# Neural-network predictions for real and hypothetical materials (not simulated directly)

Compound; Space group; Case; Theory; Remark; Result
orthorhombic Al₂Ti₃Si₄; Pnma, #62; (031) surface plane; ML-r2SCAN; -; surface formation energy 1.7 J m⁻²
H-terminated diamond (100) with a PdSn₃ overlayer; -; -; ML-r2SCAN with HSE06 band edges; this method failed a lab check; n-type SBH 4.9 eV